{"compound": "Y2AlSb", "space_group": "Amm2", "method": "ML-r2SCAN+rVV10", "ΔH_f [eV atom⁻¹]": -0.90}
{"compound": "GaAgO2", "space_group": "P63/mmc", "method": "ML-HSE06", "ΔH_f [eV atom⁻¹]": -1.28}